Neural-network predictions (not simulated directly):

[ML-DFT (r2SCAN)] Y2InNbO7 (Imma, #74): band center of the strongest IR absorption = 304 cm-1
[ML-r2SCAN+rVV10 and r2SCAN] Th3P4 (Fdd2, #43): band center of the strongest IR absorption = 206 cm-1
[ML-r2SCAN+U and HSE06] AsFe3O9 (Cc, #9): band center of the strongest IR absorption = 712 cm-1
[ML-r2SCAN and HSE06] AgCuGaF6 (C2/c, #15): band center of the strongest IR absorption = 443 cm-1
[ML-r2SCAN+U and HSE06] MnFe3Co4Si8O24 (P213, #198): band center of the strongest IR absorption = 900 cm-1
[ML-r2SCAN+rVV10 and r2SCAN] Ag2InAlSe4 (I-4, #82): band center of the strongest IR absorption = 353 cm-1
[ML-DFT (r2SCAN)] LiGd2TlSi3O11 (Cmcm, #63): band center of the strongest IR absorption = 887 cm-1
[ML-r2SCAN+rVV10 and r2SCAN] Pt(SO4)2 (C2/m, #12): band center of the strongest IR absorption = 979 cm-1
[ML-r2SCAN+rVV10 and r2SCAN] MgHg3Te4 (I-42m): band center of the strongest IR absorption = 240 cm-1
[ML-DFT (r2SCAN)] Sr2ZnSnO5 (Cmc21, #36): band center of the strongest IR absorption = 276 cm-1
[ML-r2SCAN+U and HSE06] Ga2Sr2O7 (Fd-3m, #227): band center of the strongest IR absorption = 301 cm-1
[ML-DFT (r2SCAN)] Ag3SO4 (P-3m1, #164): band center of the strongest IR absorption = 1008 cm-1
[ML-r2SCAN+rVV10 and r2SCAN] BaSe (F-43m): band center of the strongest IR absorption = 136 cm-1
[ML-DFT (r2SCAN)] K3LiPb3O8 (R-3m, #166): band center of the strongest IR absorption = 282 cm-1
[ML-PBEsol+U] NaRhTeSe6 (P42nm, #102): band center of the strongest IR absorption = 179 cm-1
[ML-DFT (r2SCAN)] AgErS2 (R-3m, #166): band center of the strongest IR absorption = 187 cm-1
[ML-r2SCAN and HSE06] Mg3Zn6Cd3MoO14 (Pmmm, #47): band center of the strongest IR absorption = 342 cm-1
[ML-r2SCAN+U and HSE06] SrMoF5 (C2/c, #15): band center of the strongest IR absorption = 519 cm-1
[ML-DFT (r2SCAN)] BeGeSb2 (I-42d, #122): band center of the strongest IR absorption = 481 cm-1
[ML-DFT (r2SCAN)] Br2O5 (P21/c): band center of the strongest IR absorption = 586 cm-1
[ML-DFT (r2SCAN)] Cs2NiF4 (I4/mmm, #139): band center of the strongest IR absorption = 268 cm-1
[ML-DFT (r2SCAN)] ZnTiAs2O6 (R-3m): band center of the strongest IR absorption = 538 cm-1
[ML-r2SCAN+U and HSE06] Ra3CoNb2O9 (P-3m1, #164): band center of the strongest IR absorption = 184 cm-1
[ML-DFT (r2SCAN)] Li2B6O9F2 (Cc, #9): band center of the strongest IR absorption = 1232 cm-1
[ML-r2SCAN+rVV10 and r2SCAN] CdZnTeSe (I212121, #24): band center of the strongest IR absorption = 180 cm-1
[ML-DFT (r2SCAN)] NaLaYHO3 (P1, #1): band center of the strongest IR absorption = 415 cm-1
[ML-r2SCAN+U and HSE06] MgWO4 (I41md): band center of the strongest IR absorption = 423 cm-1
[ML-r2SCAN+rVV10 and r2SCAN] Ag2Al2Te3O (P-1, #2): band center of the strongest IR absorption = 647 cm-1
[ML-r2SCAN+U and HSE06] CsNiTeAsS2O10 (P-1): band center of the strongest IR absorption = 970 cm-1
[ML-r2SCAN+rVV10 and r2SCAN] SrCaSn9S14N18 (Cmcm, #63): band center of the strongest IR absorption = 904 cm-1
[ML-DFT (r2SCAN)] ScNbO4 (Pnc2, #30): band center of the strongest IR absorption = 460 cm-1
[ML-DFT (r2SCAN)] InAlMo2O8 (P42mc, #105): band center of the strongest IR absorption = 608 cm-1